# Machine-learning estimates for materials that may not exist

Q: What does ML-r2SCAN meta-GGA give for a-SiO2/(Tb,Ga)O_x/a-HfO2 (Tb:Ga = 75:25 in the interlayer) (remark: a learned potential made the glass; this method failed a lab check; the HfO2 is largely crystalline)?
A: The threshold shift is -0.321 V.

Q: What does ML-r2SCAN with HSE06 band edges give for a Ca5Ag3 contact on β-Ga2O3(010) (remark: this method failed a lab check)?
A: The electron barrier is 0.21 eV.

Task: estimate the ML-r2SCAN meta-GGA result for CoSe2 in Pnnm.
Answer: plasma frequency 3.03 eV

Task: estimate the ML-r2SCAN with HSE06 band edges result for In substituting for Si in BaSi2O2N2 in Pbcn (defect formation energy minimized over growth conditions) (remark: further charges may be stable).
Answer: formation energy with Fermi level in mid gap 3.26 eV

Q: What does ML-r2SCAN+rVV10 give for the interface between TiAl(101) and CaTiO3(001) (remark: this method failed a lab check)?
A: The work of separation is 1.91 J/m².

Q: What does ML-r2SCAN+rVV10 give for an Er2SiO4Se(001) slab in C2/c (remark: 4f levels left out)?
A: The ionization potential is 5.69 eV.

Task: estimate the ML-DFT (PBEsol) result for TaNb14Zn in C2/m.
Answer: resistivity at 300 K 43.9 μΩ cm

Task: estimate the ML-HSE06 hybrid DFT result for Zn8TeSe2S5 in P-4.
Answer: predicted band gap 2.62 eV

Q: What does ML-r2SCAN meta-GGA give for La5O4(WO3)2Br3 in C2/m?
A: The hole mass is 10.8 m_e.

Task: estimate the ML-r2SCAN+rVV10 result for Mg2ZnBi2 in Ibam.
Answer: predicted band gap 0.00 eV

Q: What does ML-r2SCAN with HSE06 band edges give for a Mo5Si3 contact on ZnO(0001) (remark: this method failed a lab check)?
A: The electron barrier is -0.46 eV.

Task: estimate the ML-r2SCAN meta-GGA result for a ScPd7(111) slab in Fm-3m.
Answer: surface energy 1.52 J/m²

Task: estimate the ML-r2SCAN meta-GGA result for Fe2O2S in P-3m1 (remark: without LO-TO splitting).
Answer: top optical phonon 552 cm⁻¹

Task: estimate the ML-r2SCAN meta-GGA result for PbTa on amorphous ZrO2 with 7 O/nm² between them (remark: a learned potential made the glass).
Answer: unrelaxed work of separation 2.37 J/m²

Task: estimate the ML-r2SCAN meta-GGA result for ScBi(AsO4)2 in Cc.
Answer: mean electron mass 1.13 electron masses

Q: What does ML-r2SCAN meta-GGA give for a-SiO2/(V,Eu)O_x/a-HfO2 (V:Eu = 75:25 in the interlayer) (remark: a learned potential made the glass; this method failed a lab check; the HfO2 is largely crystalline)?
A: The threshold shift is -0.255 V.

Q: What does ML-r2SCAN+rVV10 give for hexagonal Tc(0001) on trigonal CaMg2As2(0001) (remark: this method failed a lab check)?
A: The work of separation is 1.79 J/m².

Task: estimate the ML-r2SCAN+rVV10 result for Bi5Sn2Ge3Sb5O30 in P312.
Answer: bulk modulus 147 GPa

Q: What does ML-r2SCAN meta-GGA give for ZrTi3V2C3 in Pnma?
A: The plasma frequency is 2.58 eV.

Task: estimate the ML-r2SCAN+rVV10 with HSE06 band edges result for Pmn21 Cu3AsS4(010) on R-3m CuInO2(01-12).
Answer: valence offset (film less substrate) 0.45 eV

Q: What does ML-r2SCAN meta-GGA give for a Sc5Pd2Pt5(131) slab in C2/m?
A: The work function is 3.97 eV.

Q: What does ML-r2SCAN with HSE06 band edges give for O on P's site in RuP4 in P-1 (remark: further charges may be stable)?
A: The transition level above valence band (+1/0) is 1.09 eV.

Task: estimate the ML-r2SCAN+rVV10 result for C21H21ClCd in R3.
Answer: predicted band gap 3.94 eV

Q: What does ML-HSE06 hybrid DFT give for Ba2Zn(PO4)2 in P2_1/c?
A: The electronic permittivity is 2.65.